Surrogate-model predictions

Calculations on the complex formed by substitutional B on the Si site and an O-on-N antisite in sinoite (Si2N2O) with ML-predicted HSE (remark: shallow levels aren't counted) yield a transition level ε(0/2-) measured down from the CBM of 0.61 eV.
Calculations on the complex formed by substitutional Mg on the Ga site and Fe at an interstitial site in wurtzite GaN with estimated HSE yield a pair binding energy (Mg_Ga^- + Fe_i^+ → (Mg_Ga–Fe_i)^0, isolated defects minus complex) of 0.84 eV.
With ML-estimated HSE, we obtain for the complex formed by substitutional Ga on the O site and F at an interstitial site in cubic Y2O3 (Ia-3, no. 206) (remark: shallow levels aren't counted) a transition level ε(-/2-) measured from the VBM of 3.99 eV.
Calculations on Pt hopping between interstitial positions in rhombohedral YOF (1+ charge state) with ML-predicted HSE yield a migration barrier of 1.62 eV.
With ML-HSE, we obtain for the complex formed by substitutional Hf on the Si site and substitutional P on the Zr site in zircon (ZrSiO4) (remark: shallow levels aren't counted) a transition level ε(-/3-) measured from the VBM of 5.59 eV.
Calculations on Ag on Zr's site next to a vacancy of O in monoclinic ZrO2 (P21/c) with ML-estimated HSE yield a pair binding energy (Ag_Zr^2- + V_O^2+ → (Ag_Zr–V_O)^0, isolated defects minus complex) of 1.95 eV.
With ML-estimated r²SCAN, we obtain for Fe hopping between interstitial positions in bixbyite In2O3 (neutral charge state) a migration barrier of 0.83 eV.
With ML-estimated HSE, we obtain for the complex formed by substitutional Ta on the Hf site and Cu at an interstitial site in ordered Hf0.5Zr0.5O2 (Pc, no. 7) (ordered alloy structure) a pair binding energy (Ta_Hf^- + Cu_i^- → (Ta_Hf–Cu_i)^2-, isolated defects minus complex) of 0.69 eV.
Calculations on the complex formed by substitutional Ta on the Mo site and substitutional Ti on the Mo site in 2H-MoS2 (P63/mmc, no. 194) with estimated HSE yield a pair binding energy (Ta_Mo^- + Ti_Mo^2- → (Ta_Mo–Ti_Mo)^3-, isolated defects minus complex) of -1.01 eV.
Calculations on the complex formed by substitutional Ag on the Si site and the C vacancy in 4H-SiC with ML-HSE yield a pair binding energy (EF at the VBM, isolated defects minus complex) of 2.43 eV.
Calculations on the complex formed by substitutional Li on the Hf site and vanadium at an interstitial site in baddeleyite-type HfO2 with ML-predicted HSE (remark: shallow levels aren't counted) yield a transition level ε(2-/3-) measured from the VBM of 4.99 eV.
With ML-predicted HSE, we obtain for the complex formed by substitutional In on the B site and substitutional Zr on the B site in c-BN (remark: shallow levels aren't counted) a transition level ε(+/0) measured from the VBM of 4.48 eV.
Calculations on the complex formed by substitutional B on the Al site and N at an interstitial site in rhombohedral perovskite AlLaO3 with ML-HSE yield a pair binding energy (B_Al^0 + N_i^+ → (B_Al–N_i)^+, isolated defects minus complex) of 1.07 eV.
Calculations on the complex formed by substitutional Zn on the Si site and the Si vacancy in β-Si3N4 with surrogate HSE (remark: shallow levels aren't counted) yield a transition level ε(2-/3-) measured from the VBM of 2.38 eV.
With ML-estimated HSE, we obtain for the complex formed by substitutional Lu on the La site and substitutional P on the O site in A-type La2O3 a pair binding energy (neutral defects, isolated defects minus complex) of 0.38 eV.
Calculations on the complex formed by K at an interstitial site and Mn at an interstitial site in rutile TiO2 (P42/mnm, no. 136) with ML-estimated HSE yield a pair binding energy (K_i^+ + Mn_i^+ → (K_i–Mn_i)^2+, isolated defects minus complex) of 0.1 eV.
With ML-predicted HSE, we obtain for Zn-vacancy-assisted migration of Zn-site Hf in zincblende ZnS (neutral charge state) a migration barrier of 1.72 eV.
With ML-HSE, we obtain for the complex formed by substitutional In on the Al site and substitutional N on the O site in theta-Al2O3 (remark: shallow levels aren't counted) a transition level ε(+/0) measured from the VBM of 1.31 eV.
With surrogate HSE, we obtain for Al migration by the interstitial mechanism in ZnTe (F-43m) (zinc-blende, charge -1) a migration barrier of 0.96 eV.
Calculations on vanadium migration by the vacancy mechanism in Ge (Fd-3m) (diamond-cubic, on Ge's site, paired with a vacancy of Ge, charge -1) with ML-estimated r²SCAN yield a migration barrier of 1.37 eV.
Calculations on the complex formed by substitutional Sc on the In site and substitutional Sn on the Ga site in ZnGaInO4 (P2/m, no. 10) (ordered alloy structure) with ML-estimated HSE yield a pair binding energy (neutral defects, isolated defects minus complex) of 0.05 eV.
With surrogate HSE, we obtain for the complex formed by substitutional vanadium on the Ge site and H at an interstitial site in zincblende Si0.5Ge0.5 (ordered alloy structure) (remark: shallow levels aren't counted) a transition level ε(0/2-) measured from the VBM of 1.04 eV.
Calculations on the complex formed by substitutional Fe on the Al site and substitutional Zn on the Al site in wurtzite AlN (P63mc, no. 186) with ML-HSE yield a pair binding energy (EF at the CBM, isolated defects minus complex) of -0.49 eV.
Calculations on the complex formed by substitutional Ag on the Cd site and a Te-on-Cd antisite in zincblende CdTe with ML-predicted HSE (remark: shallow levels aren't counted) yield a transition level ε(0/-) measured from the VBM of 0.21 eV.
With ML-estimated r²SCAN, we obtain for In hopping between interstitial positions in rhombohedral TaLiO3 (3+ charge state) a migration barrier of 2.44 eV.
Calculations on Te migration by the interstitial mechanism in C (Fd-3m) (diamond-cubic, charge +2) with estimated r²SCAN yield a migration barrier of 5.68 eV.
With ML-HSE, we obtain for the complex formed by substitutional Si on the Ga site and Be at an interstitial site in zincblende GaAs a pair binding energy (EF at midgap, isolated defects minus complex) of -0.33 eV.
Calculations on interstitial Na next to interstitial Na in alpha-quartz SiO2 (P3221) with ML-HSE (remark: shallow levels aren't counted) yield a transition level ε(2+/0) measured from the VBM of 5.13 eV.
Calculations on Ba on Si's site next to interstitial Cu in diamond cubic Si (Fd-3m) with surrogate HSE yield a pair binding energy (Ba_Si^2- + Cu_i^+ → (Ba_Si–Cu_i)^-, isolated defects minus complex) of 1.2 eV.
Calculations on the complex formed by substitutional B on the Ga site and substitutional Si on the Ga site in zincblende GaP (F-43m, no. 216) with ML-predicted HSE yield a pair binding energy (neutral defects, isolated defects minus complex) of -0.04 eV.
Calculations on the complex formed by substitutional C on the Cu site and substitutional Ga on the Cu site in cuprite (Cu2O) with ML-estimated HSE yield a pair binding energy (neutral defects, isolated defects minus complex) of 0.66 eV.
With ML-estimated r²SCAN, we obtain for C hopping between interstitial positions in zincblende ZnSe (neutral charge state) a migration barrier of 0.97 eV.